Estimated by a model fitted to DFT

Q: What does surrogate r2SCAN+rVV10 give for a cubic PtAl(100)/monoclinic HZO(001) [ferroelectric hafnia (100)] junction (remark: this method failed a lab check: work of separation)?
A: The interface separation energy is 1.84 J m⁻².